Learned estimates of DFT results for known or invented materials:

At the ML-r2SCAN level, PbK2Si3O9 (P63/m) shows an energy of formation of -2.51 eV/atom.
At the ML-r2SCAN+U level, N2CoTeO6 (R3) (remark: without LO-TO splitting) shows a top optical phonon of 1349 cm-1.
According to ML-r2SCAN, the (100) surface of CdZnAgH2F3 (Pmn21) has an ionization energy of 6.20 eV.
According to ML-r2SCAN, the (001) surface of MnVAs2 (P4/nmm) has a work function of 5.11 eV.
At the ML-r2SCAN level, Pd5Al3Mg2Ca10 (P-3m1) shows an estimated band gap of 0.00 eV.
According to ML-r2SCAN+rVV10, Al0.35Si0.35B0.23P0.07O1.745 glass (remark: a learned potential made the glass) has a formation energy of -2.89 eV/atom.
According to ML-r2SCAN, the (10-13) surface of RuTiTa2N4 (P-3m1) has a work function of 4.10 eV.
At the ML-HSE06 level, P vacancy in Ba5Al2P6 (Pbam) (remark: further charges may be stable) shows a transition level above valence band (0/-1) of 0.89 eV.
According to ML-r2SCAN, Bi11MnPd6 (Cm) has an energy of formation of -0.19 eV/atom.
At the ML-r2SCAN level, the crystalline Ni3Ir–a-HfSiO4 interface (remark: a learned potential made the glass) shows a unrelaxed work of separation of 0.94 J/m².
At the ML-HSE06 level, CuBiO3 (P2) shows a static permittivity of 18.3.
At the ML-RPBE level, the (10-17) surface of Pd2V2N (R-3m) shows an adsorption energy of H by RPBE of -0.52 eV.
At the ML-r2SCAN+U level, V2HfScO6 (P1) shows a hole mass of 11.8 m_e.
According to ML-r2SCAN, amorphous Co64Ba26C10 (remark: a learned potential made the glass) has a density of 6.17 g/cm³.
At the ML-r2SCAN+rVV10 with HSE06 band edges level, Sb on Se's site in TeSe (P1) (remark: further charges may be stable) shows a transition level above valence band (0/-1) of 0.10 eV.
At the ML-r2SCAN+rVV10 level, LaCa4S5 (I4/m) shows an estimated band gap of 0.00 eV.